Approximate values: calculated results with some random noise added.

With approximate r2SCAN, the 3D migration barrier for migration of the He interstitial in titanium monocarbide (Fm-3m, rock-salt) is 0.9 eV.
For vacancy-assisted diffusion of substitutional Ga on Ge sites in germanium (q=-2, unpaired electrons: 1) (remark: The final single points moved r2SCAN's barrier by -0.14 eV, so it depends on the k-points, or on which electronic state a run finds; At the lowest form or the saddle a carrier is only weakly bound, and spreads over much of the supercell; The program warned of excitonic_instability at the lowest form or on the highest hop, so an electronic state may not be the lowest), the approximate HSE06 3D migration barrier is 0.34 eV.
Approximate r2SCAN puts the Em (along [1 1 1] and possibly other directions) for vacancy-assisted diffusion of substitutional C on O sites in indium sesquioxide (Ia-3, bixbyite, q=0) (remark: r2SCAN's barrier changed by -0.36 eV from the smaller supercell to the larger, so it may not be converged in the cell's size) at about 2.42 eV.
Result for Au migration by the interstitial mechanism in AlN (P63mc, wurtzite, charge +1), approximate r2SCAN level, 2D migration barrier in the (0 0 1) plane: 0.8 eV.
When vacancy-assisted diffusion of substitutional Li on Zn sites in zinc(II) sulfide (F-43m, zinc-blende, q=-3) (remark: The guest and the vacancy have formal charges of one sign, so they may repel, and be kept together only by the definition) is treated with approximate r2SCAN, the 3D migration barrier is about 1.44 eV.
Checked the approximate r2SCAN 3D migration barrier for migration of the Li interstitial in indium(III) phosphide (q=+1) and got 0.7 eV.
The 2D migration barrier in the (0 0 1) plane obtained with approximate HSE06 for vacancy-assisted diffusion of substitutional O on Si sites in carborundum (P63mc, 4H, q=0, unpaired electrons: 2) (remark: In r2SCAN the search met a form with two or more host atoms on other elements' sites, 5.6 eV under the path's top; The r2SCAN search in 96 sites also met a path whose top is at only about 6.6 eV; If the spin changes on the way, to 0 unpaired electrons, the barrier in r2SCAN could be as low as 5.44 eV; If the spin changes on the way, to 0 unpaired electrons, the barrier in HSE06 could be as low as 5.82 eV, or lower if opposite spins part; In r2SCAN, in the smaller cell, this record's own spin lies at only 6.23 eV at the highest saddle of the path with 0 unpaired electrons) is about 7.84 eV.
The table lists the approximate r2SCAN migration barrier along [0 1 0] for vacancy-assisted diffusion of substitutional Ca on Ga sites in gallia (C2/m, β-phase, q=-4) (remark: The guest and the vacancy have formal charges of one sign, so they may repel, and be kept together only by the definition; In r2SCAN a form with the empty site further from the guest, or the host further rearranged, lies up to 0.5 eV below the lowest compact form; The r2SCAN search in 90 sites also met a path whose top is at only about 1.8 eV) as 1.93 eV.
[approximate r2SCAN] The 2D migration barrier in the (0 0 1) plane for migration of the La interstitial in gallium(III) nitride (q=+3) (remark: In r2SCAN a form with the displaced host atom further from the guest, or the host further rearranged, lies up to 0.8 eV below the lowest compact form) is about 0.8 eV.
The short answer is that the approximate r2SCAN 3D migration barrier for Ru migration by the interstitial mechanism in ZnO (P63mc, wurtzite, charge +3, unpaired electrons: 1) (remark: The search reached its limit of time before it had tried every likely hop, so a lower path is likelier than usual) is 1.0 eV.
The approximate HSE06 result for the migration barrier along [0 0 1] of migration of the P interstitial in stannic oxide (P42/mnm, rutile, q=+3) (remark: At the lowest form or the saddle a carrier is only weakly bound, and spreads over much of the supercell) is 1.71 eV.
For vacancy-assisted diffusion of substitutional Ni on Ta sites in tantalum metal (Im-3m, bcc), the 3D migration barrier expected from approximate r2SCAN is about 1.11 eV.
The entry for migration of the Cr interstitial in magnesia (q=+3, unpaired electrons: 3) (remark: 1 of the search's elastic bands or relaxations gave no result, which could hide a lower path; In r2SCAN a form with the displaced host atom further from the guest, or the host further rearranged, lies up to 0.8 eV below the lowest compact form) records the approximate HSE06 3D migration barrier as 1.61 eV.
The 3D migration barrier that approximate HSE06 assigns to migration of the Ta interstitial in germanium oxide (P42/mnm, rutile, q=+5) (remark: r2SCAN's barrier changed by -0.85 eV from the smaller supercell to the larger, so it may not be converged in the cell's size; In r2SCAN a form with the displaced host atom further from the guest, or the host further rearranged, lies up to 0.8 eV below the lowest compact form) is about 2.00 eV.
In the case of migration of the Fe interstitial in tungsten(IV) selenide (P63/mmc, bulk 2H, q=0, unpaired electrons: 2), the 2D migration barrier in the (0 0 1) plane from approximate r2SCAN is 0.69 eV.
For the 3D migration barrier for migration of the Ge interstitial in indium sesquioxide (Ia-3, bixbyite, q=+2), the approximate HSE06 value is 0.6 eV.
